crystal, space group, theory, remark, ω_max(Γ) [cm^-1]
In2K2NaO6Sc, #2, ML-r2SCAN0, without LO-TO splitting, 580
HgPd3PbSe2S6, P-1, ML-r2SCAN+rVV10, without LO-TO splitting, 385
H2HgO2Zn2, #12, ML-HSEsol, without LO-TO splitting, 3056
BaMgO14Sn2Te3, #2, ML-r²SCAN, without LO-TO splitting, 770
GeSi3C4, Pmn21, ML-r²SCAN, without LO-TO splitting, 923
Cs2CdO2, I4/mmm, ML-r2SCAN+rVV10, without LO-TO splitting, 591
ClFO2, #19, ML-r2SCAN+rVV10, without LO-TO splitting, 1210
LaP3O9, C2221, ML-r²SCAN, without LO-TO splitting, 1302
AgF2H, #38, ML-r²SCAN, without LO-TO splitting, 2279
Gd3FeInS7, P63, ML-r²SCAN, without LO-TO splitting, 362
TlNb13O33, Pmmm, ML-r2SCANh, without LO-TO splitting, 1018
Ca2GaNSi, #11, ML-r²SCAN, without LO-TO splitting, 652